Machine-learning estimates for possibly hypothetical materials.

With ML-r2SCAN+rVV10, we obtain for Rh2NiSb3 in No. 193 a formation energy of -0.38 eV per atom.
Calculations on TiAl5Sc3MgO15 in No. 12 with ML-r2SCAN yield a high-frequency dielectric constant ε∞ (r2SCAN) of 3.49.
With ML-r2SCAN, we obtain for the (11-20) face of Nb2BeTi2B6 in No. 160 an E_vac − EF of 4.31 eV.
With ML-r2SCAN, we obtain for amorphous Si56Fe33P11 oxide (remark: a learned potential made the glass) a static k value of 5.56.